Surrogate-model predictions

ML-predicted r2SCAN+rVV10 run on Sn (100)/W2C (010) interface finished: work of separation = 2.83 J/m²
ML-predicted r2SCAN+rVV10 run on CoPt (101)/TaNi2 (112) interface finished: work of separation = 4.3 J/m²
ML-predicted r2SCAN+rVV10 run on CuSe2 (101)/ScPd3 (100) interface finished: work of separation = 2.77 J/m²
ML-predicted r2SCAN+rVV10 run on HoRh (100)/Ru (10-10) interface finished: work of separation = 4.51 J/m²
ML-predicted r2SCAN+rVV10 run on F-43m GaSb(111)B on P63/mmc Li3P(10-10) finished: work of separation = 0.85 J/m²
ML-predicted r2SCAN+rVV10 run on Pm-3m YPt3(110) on Pm-3m PrMg(110) finished: work of separation = 4.24 J/m²
ML-predicted r2SCAN+rVV10 run on InTe (111)/ZnTe (110) interface (remark: this method failed a lab check: work of separation) finished: work of separation = 0.4 J/m²
ML-predicted r2SCAN+rVV10 run on Y2C (0001)/Na2Se (111) interface (remark: this method failed a lab check: work of separation) finished: work of separation = 0.46 J/m²